Surrogate-model predictions for possibly hypothetical materials

We ran ML-DFT-r2SCAN on Va_Cu^0 in Sc5Cu13 (space group P-6m2) and found that its vacancy-induced change in total magnetic moment is 0.00 Bohr magnetons.

We ran ML-DFT-r2SCAN on Va_Ir^0 in BiIrHg (space group Cmcm) and found that its vacancy-induced change in total magnetic moment is 0.00 Bohr magnetons.

We ran ML-r2SCAN+rVV10 on Va_Te^0 in ordered Hg0.25Mg0.75Te (space group I-42m) and found that its vacancy-induced change in total magnetic moment is 0.00 Bohr magnetons.

When Va_O^0 in LaMn3O6 (space group C2/m) is calculated with ML-DFT-r2SCAN, the vacancy-induced change in total magnetic moment is 0.05 Bohr magnetons.

When Va_B^0 in LiB3Mg2Ag3As6 (space group Cm) is calculated with ML-DFT-r2SCAN, the vacancy-induced change in total magnetic moment is 0.00 Bohr magnetons.

We ran ML-DFT-PBEsol on Va_Pt^0 in Pt9Al6Si10 (space group Imm2) and found that its vacancy-induced change in total magnetic moment is 0.00 Bohr magnetons.

We ran ML-DFT-r2SCAN on Va_O^0 in Mn3WO6 (space group R3) and found that its vacancy-induced change in total magnetic moment is 0.00 Bohr magnetons.

We ran ML-DFT-r2SCAN on Va_O^0 in Be3S2O9 (space group P-1) and found that its vacancy-induced change in total magnetic moment is 0.00 Bohr magnetons.